According to ML-r2SCAN meta-GGA, trigonal InHfO₂ (indium hafnium oxide) (space group P3̄m1) has an interband ε2 (2 eV) of 2.28.

At the ML-r2SCAN meta-GGA level, hexagonal TiNiSi (titanium nickel silicide) (space group P6̄2m) shows an interband ε2 (2 eV) of 20.7.

At the ML-r2SCAN meta-GGA level, Ba2Cr2SnSi (space group P4mm) shows an interband ε2 (2 eV) of 13.1.

According to ML-r2SCAN meta-GGA, tetragonal B₂Mn₅SiW₂ (space group P4/mbm) has an interband ε2 (2 eV) of 27.3.

According to ML-r2SCAN+rVV10, inverse perovskite InNTm₃ has an interband ε2 (2 eV) of 24.3.

According to ML-r2SCAN meta-GGA, tetragonal Mg-Pd-Cu compound MgPd₅Cu₄ (space group P4/mmm) has an interband ε2 (2 eV) of 16.9.

At the ML-r2SCAN meta-GGA level, orthorhombic Ba-Ru-Pd compound Ba₅RuPd₂ (space group Pbam) shows an interband ε2 (2 eV) of 15.1.

According to ML-r2SCAN meta-GGA, hexagonal Zr-Pt-Ir compound ZrPt₃Ir₂ (space group P6₃/mmc) has an interband ε2 (2 eV) of 26.3.

At the ML-r2SCAN meta-GGA level, SrCaAu3 (space group Cmcm) shows an interband ε2 (2 eV) of 10.5.

According to ML-r2SCAN meta-GGA, trigonal Pd-Cu-Al compound PdCu₃Al₆ (space group P3m1) has an interband ε2 (2 eV) of 26.0.

At the ML-r2SCAN meta-GGA level, monoclinic Ca₂Ga₃Ge (calcium gallium germanide) (space group Cm) shows an interband ε2 (2 eV) of 22.1.

At the ML-r2SCAN meta-GGA level, triclinic Ca-In-Mg compound Ca₂In₅Mg₅ (space group P1̄) shows an interband ε2 (2 eV) of 23.3.

According to ML-r2SCAN meta-GGA, tetragonal La-Pt-In-Sn compound La₂Pt₄In₃Sn (space group P4̄m2) has an interband ε2 (2 eV) of 12.5.

At the ML-r2SCAN meta-GGA level, tetragonal Mg-Rh-Zn compound Mg₄Rh₃Zn (space group P4/mmm) shows an interband ε2 (2 eV) of 15.0.

At the ML-r2SCAN meta-GGA level, tetragonal Mg₂Pt₄Al₃Te (magnesium platinum aluminum telluride) (space group P4̄m2) shows an interband ε2 (2 eV) of 17.6.

At the ML-r2SCAN meta-GGA level, La5Y7SiMo3 (space group P4mm) shows an interband ε2 (2 eV) of 20.9.

According to ML-r2SCAN meta-GGA, tetragonal Zr₅Fe₇Co₂Ge₈ (zirconium iron cobalt germanide) (space group I4/mmm) has an interband ε2 (2 eV) of 19.1.

At the ML-r2SCAN+rVV10 level, BaZnTaF (space group P4/nmm) shows an interband ε2 (2 eV) of 12.6.

According to ML-r2SCAN meta-GGA, monoclinic As₂OPd₈ (space group C2/m) has an interband ε2 (2 eV) of 16.9.

According to ML-r2SCAN meta-GGA, cubic GeSi₂Ti₃ (space group P2₁3) has an interband ε2 (2 eV) of 18.0.

According to ML-r2SCAN meta-GGA, hexagonal Nb-Fe-Pt compound Nb₄FePt₄ (space group P6̄m2) has an interband ε2 (2 eV) of 27.7.

At the ML-r2SCAN meta-GGA level, cubic AuMgSeY (space group F4̄3m) shows an interband ε2 (2 eV) of 5.74.

According to ML-r2SCAN meta-GGA, tetragonal BaHfB₁₂ (barium hafnium boride) (space group P4/mmm) has an interband ε2 (2 eV) of 2.36.

According to ML-r2SCAN meta-GGA, tetragonal BIr₄La₂Si₃ (space group P4̄m2) has an interband ε2 (2 eV) of 14.2.

At the ML-r2SCAN meta-GGA level, orthorhombic Y-Os-Zn compound Y₃Os₃Zn (space group Cmcm) shows an interband ε2 (2 eV) of 21.7.

At the ML-r2SCAN meta-GGA level, triclinic Sr₂₀Al₂₀Ga₇Si (strontium aluminum gallium silicide) (space group P1) shows an interband ε2 (2 eV) of 20.8.

At the ML-r2SCAN meta-GGA level, tetragonal CaTi₃Si (calcium titanium silicide) (space group P4/nmm) shows an interband ε2 (2 eV) of 19.1.

According to ML-r2SCAN meta-GGA, monoclinic Au₃Rh₆Sc₄Sr₁₅Zn (space group C2) has an interband ε2 (2 eV) of 12.4.

At the ML-r2SCAN meta-GGA level, Sc2Ta3C4 (space group Pmm2) shows an interband ε2 (2 eV) of 15.7.

According to ML-r2SCAN meta-GGA, orthorhombic Ta-Mo-Pd compound Ta₃Mo₄Pd (space group Pmmm) has an interband ε2 (2 eV) of 30.1.

According to ML-r2SCAN meta-GGA, orthorhombic Ba-Ru-Ir-Zn compound Ba₂RuIrZn₆ (space group Immm) has an interband ε2 (2 eV) of 9.8.

At the ML-r2SCAN meta-GGA level, orthorhombic MoSc₂V₂W₁₀Zr₄ (space group Cmm2) shows an interband ε2 (2 eV) of 25.3.